Surrogate-model predictions

| Compound | Symmetry | Case | Functional | Result |
|---|---|---|---|---|
| BN | - | Br on interstitial sites in the +3 charge state, zinc-blende | surrogate r2SCAN | migration barrier 3.69 eV |
| ZnTe | F-43m | interstitial Br diffusion, zinc-blende, charge -1 | estimated HSE06 | migration enthalpy 0.99 eV |
| WSe2 | P63/mmc | Mo(i)^0, bulk 2H | ML-HSE06 | activation energy for migration 1.43 eV |
| Y3Al5O12 | Ia-3d | interstitial C diffusion, garnet, charge -2 | estimated r2SCAN | hopping barrier for long-range diffusion 1.3 eV |